Values estimated by a neural network:

ML-r2SCAN meta-GGA predicts that Ti3Ba on amorphous HfO2 (remark: a learned potential made the glass; this method failed a lab check) has a metal gate effective work function of 3.3 eV.
ML-HSE06 on a learned potential's paths gives Na hopping between interstitial positions in trigonal Na14Co2O9 [P-3] (ion charge: 1, path: the easiest) a migration energy ΔEm of 0.6 eV.
ML-HSE06 hybrid DFT gives In(Cd) in orthorhombic Cu2CdSiTe2Se2 [Fmm2] (remark: further charges may be stable) a (+1/0) donor level above the valence band of 1.0 eV.
ML-r2SCAN+U predicts that orthorhombic V6SF11 [Amm2] has a predicted band gap of 0.2 eV.
ML-r2SCAN with hybrid band edges predicts that the a-Tm2O3/Ge heterojunction (remark: a learned potential made the glass; this method failed a lab check; 4f levels left out) has a conduction-band edge of the insulator above that of the semiconductor of 2.6 eV.
ML-r2SCAN meta-GGA gives neutral v(Ca) in orthorhombic Ca6La2Y3Cr4S15 [Immm] (in the calcium-rich limit) a formation energy of 2.7 eV.
ML-HSE06 hybrid DFT gives C vacancy in CaPb(CO3)2 [P-1] (remark: further charges may be stable) a (+1/0) donor level above the valence band of 1.3 eV.
ML-HSE06 hybrid DFT predicts that hexagonal Y6MnPo2 [P-62m] has a predicted band gap of 0.0 eV.
ML-r2SCAN+D3 gives amorphous As36S35Sb22Si7 (remark: a learned potential made the glass) a predicted energy gap excluding band tails of 1.5 eV.
ML-r2SCAN+U gives the (110) surface of C5H3AgO3 [P21/c] (from the bulk band edges) a valence band maximum below the vacuum level of 5.9 eV.
ML-HSE06 hybrid DFT gives rhombohedral K4YAc3O8 [R-3m] a predicted band gap of 4.5 eV.
ML-r2SCAN+rVV10 predicts that a rhombohedral RbYS2(10-14)/trigonal Si3N4(10-10) junction (remark: this method failed a lab check) has a work of separation (WoS) of 1.3 J/m².
ML-r2SCAN meta-GGA gives orthorhombic zinc metasilicate [Ibam] a static k value of 5.8.
ML-r2SCAN+rVV10 with HSE06 band edges predicts that Pt(S) in triclinic Nb2S9 [P-1] (at the defect's most favorable μ limit) (remark: further charges may be stable) has a midgap formation energy of 1.6 eV.
ML-r2SCAN meta-GGA predicts that amorphous Si0.97Nb0.03O1.27N0.49 (remark: a learned potential made the glass) has a predicted bandgap with tail states of 2.6 eV.
ML-HSE06 hybrid DFT gives trigonal CsBaInCl6 [P312] a predicted band gap of 5.3 eV.